Approximate values from a learned model for real and hypothetical materials (not calculations):

With ML-r²SCAN, we obtain for crystalline Zr3AlN4/a-HfSiO4, with 2 interfacial O atoms per nm² (remark: a learned potential made the glass) an unrelaxed W_ad of 2.79 J/m^2.